{"compound": "Cr3Cu7Pt19Au7", "space_group": "No. 123", "method": "ML-DFT-r2SCAN", "formation energy per atom [eV per atom]": -0.16}